Surrogate-model predictions

With ML-estimated r2SCAN+rVV10, we obtain for I4/mmm K2MgH4(001) on P4/nmm LaSF(101) an ideal work of separation (W_sep) of 0.38 J/m². With ML-estimated r2SCAN+rVV10, we obtain for Sn (100) [I4_1/amd] covered by NbN (10-12) [P-6m2] an ideal work of separation (W_sep) of 2.86 J/m². With ML-estimated r2SCAN+rVV10, we obtain for I4/mmm In(101) on R-3m BaTiF6(01-12) (remark: this method failed a lab check: work of separation) an ideal work of separation (W_sep) of 0.31 J/m². With ML-estimated r2SCAN+rVV10, we obtain for Cu3VS4 (110) [P-43m] covered by LaAlO3 (110) [Pm-3m] an ideal work of separation (W_sep) of 1 J/m².